Predictions of a model fitted to DFT for known or invented materials (not simulated directly):

[ML-r2SCAN with HSE06 band edges] interface between Fe and O-terminated diamond(001) (remark: this method failed a lab check): electron barrier = 3.3 eV
[ML-DFT-r2SCAN] Y₂Ag₂Zn (P4/mbm, no. 127): plasma frequency = 4.1 eV
[ML-r2SCAN on a learned potential's paths] LaTa₃O₉ (Pmmm, no. 47), oxygen diffusion via vacancies, ion charge: -2, path: the easiest: migration barrier = 0.7 eV
[ML-r2SCAN+rVV10] TaNi₂Te₃ homobilayer (remark: this method failed a lab check): work of separation = 0.35 J/m²
[ML-r2SCAN+D3] amorphous Ge19As9S72 (remark: a learned potential made the glass): estimated gap without tail states = 2.4 eV
[ML-r2SCAN with hybrid band edges] amorphous Zr₀.₆Hf₀.₄O₁.₂₂N₀.₅₂/Si₃Ge interface (remark: a learned potential made the glass; this method failed a lab check): electron barrier = 0.9 eV
[ML-r2SCAN+rVV10] (HfO₂)₀.₆₂₉(SiO₂)₀.₂₄₇(Al₂O₃)₀.₁₂₄ glass (remark: a learned potential made the glass): density = 6.7 g/cm³
[ML-r2SCAN+rVV10] Nb3InBi (R-3m): bulk modulus = 101 GPa
[ML-DFT-r2SCAN] CaAl₂ThO₆ (Pmc2₁, no. 26): mean electron mass = 2.2 electron masses
[ML-DFT-r2SCAN] LaTbP₂Ru₄N₂ (Cmcm, no. 63): plasma frequency = 3.2 eV
[ML-DFT-r2SCAN] KCd(NO2)3 (R3), (0001) surface: surface energy = 0.3 J/m²
[ML-DFT-r2SCAN] Mo₃Os/amorphous Al₂O₃ interface (remark: a learned potential made the glass): unrelaxed work of separation = 2.4 J/m²
[ML-r2SCAN+rVV10 with HSE06 band edges] tetragonal CaMoO₄(112) deposited on cubic CsBr(110): valence offset (film less substrate) = -1.2 eV
[ML-RPBE] NiCuZnGa (P4mm), (102) surface: adsorption energy of H by RPBE = -0.1 eV
[ML-r2SCAN+rVV10 with HSE06 band edges] Pm-3m VTc(111) on Cmcm La3TaO7(001), fit 2 (remark: this method failed a lab check): electron barrier = 1.4 eV
[ML-r2SCAN+rVV10 with HSE06 band edges] CuZn(110) on TiO2(001) (brookite structure): electron barrier = 0.5 eV
[ML-r2SCAN+rVV10] K₄AuICl₂ (P2/m, no. 10), temperature: 300: mean lattice thermal conductivity with one isotope of each element at 300 K by the Boltzmann equation in r2SCAN = 0.8 W/(m K)
[ML-DD-RSH-CAM with spin-orbit coupling] MgSi2HgO6 (Pbca): estimated band gap = 6.0 eV
[ML-DFT-r2SCAN] SrSc₆Si₂ (P4/mmm, no. 123): energy of formation = -0.4 eV per atom
[ML-r2SCAN+rVV10] Cu(111) contact to 1L-BiOCl: unrelaxed work of separation = 0.4 J/m²
[ML-r2SCAN+rVV10] Ag₄Sn₂Se₃S₃ (C2, no. 5): hole mass = 0.9 m_e
[ML-DFT-r2SCAN] amorphous Fe34Co27Hf26Si13 (remark: a learned potential made the glass): density = 10.2 g/cm³
[ML-DFT-r2SCAN] Mg5Sc6TaN9 (P-4m2), (001) surface: adsorption energy of O by r2SCAN = -2.1 eV
[ML-r2SCAN+rVV10] CdSiSb₂ (P-4m2, no. 115), (001)-oriented surface: surface energy = 0.6 J/m²
[ML-r2SCAN with HSE06 band edges] interface between YGa₆ and BeTe(001) (remark: this method failed a lab check): electron barrier = 1.5 eV
[ML-DFT-HSE06] Pt₃Sc₄GeO₁₄ (R-3m, no. 166): electronic permittivity = 5.4
[ML-r2SCAN+rVV10 with HSE06 band edges] tetragonal SnO(001) deposited on cubic Li₂S(111): valence offset (film less substrate) = 0.8 eV
[ML-DFT-r2SCAN] SrSi(AsO₄)₂ (C2/m, no. 12), at T = 300 K: isotopically pure lattice thermal conductivity = 4 W/(m K)
[ML-r2SCAN+rVV10] monolayer BiOBr on Pt(100): unrelaxed work of separation = 0.7 J/m²
[ML-r2SCAN with hybrid band edges] amorphous Si0.9Dy0.1O1.19N0.51 on GaN (remark: a learned potential made the glass; this method failed a lab check; 4f levels left out): electron barrier = 3.2 eV
[ML-HSE06 + spin-orbit coupling] In₀.₃₇₅Ga₀.₆₂₅As₀.₈₇₅P₀.₁₂₅/Ge heterojunction, strained to Ge (110) (remark: this method failed a lab check): hole barrier from the first layer into the second = -0.4 eV
[ML-DFT-r2SCAN] CdSnAsSb (Cc, no. 9), (110)-oriented surface: ionization potential = 4.7 eV